Estimated by a model fitted to DFT

Q: What does ML-estimated r²SCAN+rVV10 give for the Li2S (111)/CuBS2 (110) interface?
A: The ideal work of separation is 0.37 J/m^2.

Q: What does ML-estimated r²SCAN+rVV10 give for the Be (0001)/Ag2SiS3 (10-1) interface (remark: this method failed a lab check: work of separation)?
A: The ideal work of separation is 0.63 J/m^2.

Q: What does ML-estimated r²SCAN+rVV10 give for I4/mmm SnF4(001) on F-43m ZnSe(110)?
A: The ideal work of separation is 0.19 J/m^2.

Q: What does ML-estimated r²SCAN+rVV10 give for the RbDyO2 (0001)/cubic GeTe (110) interface?
A: The ideal work of separation is 0.3 J/m^2.

Q: What does ML-estimated r²SCAN+rVV10 give for Au (111) on a Ti-terminated Ti5Si3 (0001) substrate (remark: this method has passed no lab check, and failed one on pairs that react)?
A: The ideal work of separation is 3.33 J/m^2.

Task: estimate the ML-estimated r²SCAN+rVV10 result for Pm-3m ZrRh3(111) on P41212 SiO2(101) (remark: this method failed a lab check: work of separation).
Answer: ideal work of separation 2.79 J/m^2

Q: What does ML-estimated r²SCAN+rVV10 give for the Nb2C (011)/YGe3 (001) interface?
A: The ideal work of separation is 2.62 J/m^2.

Q: What does ML-estimated r²SCAN+rVV10 give for the CoGe (001)/MgAu (100) interface?
A: The ideal work of separation is 2.73 J/m^2.

Task: estimate the ML-estimated r²SCAN+rVV10 result for the Hf3Si2 (100)/LaVO4 (001) interface (remark: this method failed a lab check: work of separation).
Answer: ideal work of separation 2.63 J/m^2

Q: What does ML-estimated r²SCAN+rVV10 give for the CsPbCl3 (100)/CaTiO3 (010) interface?
A: The ideal work of separation is 0.94 J/m^2.

Q: What does ML-estimated r²SCAN+rVV10 give for the FeCo (110)/YScO3 (100) interface (remark: this method failed a lab check: work of separation)?
A: The ideal work of separation is 1.61 J/m^2.

Task: estimate the ML-estimated r²SCAN+rVV10 result for the NbPd3 (001)/CdF2 (110) interface (remark: this method failed a lab check: work of separation).
Answer: ideal work of separation 2.24 J/m^2

Q: What does ML-estimated r²SCAN+rVV10 give for the LaPb3 (111)/MoP2 (010) interface?
A: The ideal work of separation is 1.28 J/m^2.

Q: What does ML-estimated r²SCAN+rVV10 give for the Ba3P14 (010)/GdScO3 (100) interface?
A: The ideal work of separation is 0.67 J/m^2.

Q: What does ML-estimated r²SCAN+rVV10 give for the Zr2Ni (211)/Ca3PN (100) interface (remark: this method failed a lab check: work of separation)?
A: The ideal work of separation is 2.02 J/m^2.

Task: estimate the ML-estimated r²SCAN+rVV10 result for the trigonal SiO2 (01-11)/Rb2O (111) interface.
Answer: ideal work of separation 0.84 J/m^2

Q: What does ML-estimated r²SCAN+rVV10 give for C2/c Cu6Sn5(001) on Pm-3m LaAlO3(110) (remark: this method failed a lab check: work of separation)?
A: The ideal work of separation is 0.99 J/m^2.

Q: What does ML-estimated r²SCAN+rVV10 give for the NiSb (10-10)/MgCN2 (11-20) interface (remark: this method failed a lab check: work of separation)?
A: The ideal work of separation is 0.35 J/m^2.

Task: estimate the ML-estimated r²SCAN+rVV10 result for the RhTe (10-10)/MgAl2O4 (110) interface (remark: this method failed a lab check: work of separation).
Answer: ideal work of separation 0.67 J/m^2

Q: What does ML-estimated r²SCAN+rVV10 give for Fm-3m GdSb(100) on Pm-3m YAg(111)?
A: The ideal work of separation is 2.16 J/m^2.

Q: What does ML-estimated r²SCAN+rVV10 give for Au(111) on B-ended MgB2(0001) (aluminium diboride structure) (remark: this method has passed no lab check, and failed one on pairs that react)?
A: The ideal work of separation is 2.88 J/m^2.

Q: What does ML-estimated r²SCAN+rVV10 give for the YGe3 (001)/tetragonal PbTiO3 (100) interface (remark: this method failed a lab check: work of separation)?
A: The ideal work of separation is 1.64 J/m^2.

Q: What does ML-estimated r²SCAN+rVV10 give for P63/mmc Ru2B3(10-12) on Cmcm YGe(001)?
A: The ideal work of separation is 2.74 J/m^2.

Q: What does ML-estimated r²SCAN+rVV10 give for the Os (10-10)/KBr (110) interface (remark: this method failed a lab check: work of separation)?
A: The ideal work of separation is 0.61 J/m^2.